{"compound": "Ca2RhOs3Ga4", "space_group": "P-4m2", "method": "ML-r²SCAN", "Debye temperature [K]": 243}
{"compound": "Cu2BN2F", "space_group": "Pnma", "method": "ML-r²SCAN", "Debye temperature [K]": 333}
{"compound": "Ge1 Pd1 Se3", "space_group": "No. 12", "method": "ML-r2SCAN+rVV10", "Debye temperature [K]": 179}
{"compound": "Na2 Pa1 Sc1 Te4", "space_group": "No. 10", "method": "ML-r2SCAN+rVV10", "Debye temperature [K]": 209}
{"compound": "In1 P1 Pt5", "space_group": "No. 123", "method": "ML-r²SCAN", "Debye temperature [K]": 267}
{"compound": "Al3 Ba4 Zn1", "space_group": "No. 25", "method": "ML-r²SCAN", "Debye temperature [K]": 165}
{"compound": "C2 Ti2 V1", "space_group": "No. 166", "method": "ML-r²SCAN", "Debye temperature [K]": 652}
{"compound": "MgZnRu3", "space_group": "P21/m", "method": "ML-r²SCAN", "Debye temperature [K]": 410}
{"compound": "Pt3ZrFe4", "space_group": "R-3m", "method": "ML-r²SCAN", "Debye temperature [K]": 272}
{"compound": "As4 Ca2 Fe3 Mn1", "space_group": "No. 115", "method": "ML-r²SCAN", "Debye temperature [K]": 321}
{"compound": "Y4AuTeS2", "space_group": "P2/m", "method": "ML-r2SCAN+rVV10", "Debye temperature [K]": 281}
{"compound": "Mg9Sb6Te7PtPb", "space_group": "I-4", "method": "ML-r2SCAN+rVV10", "Debye temperature [K]": 167}
{"compound": "MgTiPd2", "space_group": "P4/mmm", "method": "ML-r²SCAN", "Debye temperature [K]": 299}
{"compound": "Fe2 Mn1 N1 Pd1", "space_group": "No. 123", "method": "ML-r²SCAN", "Debye temperature [K]": 420}
{"compound": "Al1 La3 S7 Zn1", "space_group": "No. 173", "method": "ML-r2SCAN+rVV10", "Debye temperature [K]": 294}
{"compound": "Sr2PdIrN", "space_group": "P4/mmm", "method": "ML-r²SCAN", "Debye temperature [K]": 266}